Estimated by a model fitted to DFT

Q: What does ML-estimated r2SCAN+rVV10 give for the Ta2N(10-10)/Ba3SiO5(112) interface (remark: this method failed a lab check: work of separation)?
A: The work of interfacial separation is 1.06 J m⁻².

Task: estimate the ML-estimated r2SCAN+rVV10 result for the ScSb(100)/ScNiSb(100) interface (remark: this method failed a lab check: work of separation).
Answer: work of interfacial separation 2.37 J m⁻²

Q: What does ML-estimated r2SCAN+rVV10 give for Imma NiFe2O4(100) [spinel (110)] on F-43m LiAlGe(110)?
A: The work of interfacial separation is 2.35 J m⁻².

Q: What does ML-estimated r2SCAN+rVV10 give for the BeO(10-10)/LuNiSb(110) interface?
A: The work of interfacial separation is 0.93 J m⁻².

Task: estimate the ML-estimated r2SCAN+rVV10 result for the Nb2GaC(10-10)/MgCN2(01-12) interface (remark: this method failed a lab check: work of separation).
Answer: work of interfacial separation 0.63 J m⁻²

Task: estimate the ML-estimated r2SCAN+rVV10 result for the Ta2C(10-10)/Zr5Si3(10-11) interface.
Answer: work of interfacial separation 4.46 J m⁻²

Task: estimate the ML-estimated r2SCAN+rVV10 result for Sr(111) on HfO2(001) (baddeleyite structure) (remark: this method failed a lab check: a work of adhesion's change between two substrates).
Answer: work of separation (WoS) 1.5 J m⁻²

Task: estimate the ML-estimated r2SCAN+rVV10 result for the Al(100)/ZrC(100) interface.
Answer: work of interfacial separation 2.24 J m⁻²

Q: What does ML-estimated r2SCAN+rVV10 give for the Cr(111)/NbAs(001) interface?
A: The work of interfacial separation is 4.34 J m⁻².

Q: What does ML-estimated r2SCAN+rVV10 give for MgF2(100) (rutile type) with a Sr(111) overlayer (remark: this method failed a lab check: a work of adhesion's change between two substrates)?
A: The work of separation (WoS) is 0.43 J m⁻².

Task: estimate the ML-estimated r2SCAN+rVV10 result for R-3m KLaS2(10-14) on Fm-3m SnF3(100).
Answer: work of interfacial separation 0.61 J m⁻²

Q: What does ML-estimated r2SCAN+rVV10 give for the ScNi2(110)/Ti3AlN(100) interface?
A: The work of interfacial separation is 3.8 J m⁻².

Q: What does ML-estimated r2SCAN+rVV10 give for the V3Si(100)/CrSBr(001) interface (remark: this method failed a lab check: work of separation)?
A: The work of interfacial separation is 0.69 J m⁻².

Task: estimate the ML-estimated r2SCAN+rVV10 result for B-terminated ReB2(0001) (rhenium diboride type) with an In(101) overlayer (remark: this method has passed no lab check, and failed one on pairs that react).
Answer: work of separation (WoS) 1.11 J m⁻²

Task: estimate the ML-estimated r2SCAN+rVV10 result for Im-3m Ta(100) on I4/mmm Ba3In2O6(001) (remark: this method failed a lab check: work of separation).
Answer: work of interfacial separation 2.32 J m⁻²

Q: What does ML-estimated r2SCAN+rVV10 give for P63/mmc Ru(10-11) on P42/mnm MoO2(101)?
A: The work of interfacial separation is 3.16 J m⁻².